# Output of a DFT surrogate for known or invented materials (not first-principles results)

When the zinc/amorphous hafnium oxide interface is calculated with ML-r2SCAN (remark: a learned potential made the glass; this method failed a lab check), the WF_eff is 3.85 eV.